Learned estimates of DFT results for possibly hypothetical materials (not simulated directly).

Compound  Space group  Theory  Estimated least direct gap [eV]
Sr2Ag2ZrSe5  C2/m  ML-hybrid DFT (HSE06)  0.97
RaSnSb4Cl24  P1  ML-r2SCAN+rVV10  1.86
Li3InO3  R-3  ML-DFT (r2SCAN)  3.97
SrScAsS  R3m  ML-hybrid DFT (HSE06)  1.64
B3AlO6  C2/c  ML-DFT (r2SCAN)  6.66
Ge4H4I2  P-1  ML-hybrid DFT (HSE06)  1.91
Mn3ZrTa2(PO4)6  P1  ML-r2SCAN+U  0.79
CsCaCdCl5  C2/c  ML-hybrid DFT (HSE06)  5.52